Rough figures, taken from calculations and perturbed at random

monoclinic aluminium oxide (Al2O3) (C2/m, no. 12), interstitial Pt diffusion, θ-phase, neutral by approximate HSE06 hybrid DFT => barrier to migration in the [0 1 0] direction 0.95 eV